Estimates for ideal, clean interfaces

Ni₃Ge (111)/CaMg₂As₂ (0001) stack by surrogate r2SCAN+rVV10 (remark: this method failed a lab check: work of separation) -> work of separation per unit area 1.5 J m-2
copper(I) bromide (110)/potassium bismuth sulfide (101̄4) stack by surrogate r2SCAN+rVV10 -> work of separation per unit area 0.4 J m-2
palladium silicide (101̄0)/vanadium monoboride (111) stack by surrogate r2SCAN+rVV10 -> work of separation per unit area 3.5 J m-2
Fm-3m CaS(100) on P21/c NdS2(100) by surrogate r2SCAN+rVV10 -> work of separation per unit area 1.14 J m-2
chromium (110) deposited on N-ended Ti₃AlN (111) by surrogate r2SCAN+rVV10 (remark: this method has passed no lab check, and failed one on pairs that react) -> interface separation energy 4.13 J m-2
lithium zinc nitride (110)/cubic zirconia (110) stack by surrogate r2SCAN+rVV10 -> work of separation per unit area 2.86 J m-2
copper diselenide (101)/cadmium (0001) stack by surrogate r2SCAN+rVV10 -> work of separation per unit area 0.75 J m-2
P63/mcm Sc5Ge3(10-10) on I4/mmm MoSi2(001) by surrogate r2SCAN+rVV10 -> work of separation per unit area 3.32 J m-2
R-3 La4Ti3O12(0001) on R-3 MgTiO3(01-12) by surrogate r2SCAN+rVV10 -> work of separation per unit area 1.31 J m-2
HfMo₂ (100)/yttrium monosilicide (001) stack by surrogate r2SCAN+rVV10 -> work of separation per unit area 3.35 J m-2
strontium titanate (100)/lithium chloride (100) stack by surrogate r2SCAN+rVV10 -> work of separation per unit area 0.61 J m-2
tantalum ditelluride (201̄)/tetragonal molybdenum dioxide (100) stack by surrogate r2SCAN+rVV10 -> work of separation per unit area 0.38 J m-2
aluminum diboride (101̄2)/magnesium diboride (101̄0) stack by surrogate r2SCAN+rVV10 -> work of separation per unit area 3.35 J m-2
sodium (100)/CaNb₂O₄ (100) stack by surrogate r2SCAN+rVV10 (remark: this method failed a lab check: work of separation) -> work of separation per unit area 0.71 J m-2
sodium fluoride (100)/sodium chloride (100) stack by surrogate r2SCAN+rVV10 -> work of separation per unit area 0.26 J m-2
palladium (100)/barium hydride iodide (001) stack by surrogate r2SCAN+rVV10 (remark: this method failed a lab check: work of separation) -> work of separation per unit area 0.9 J m-2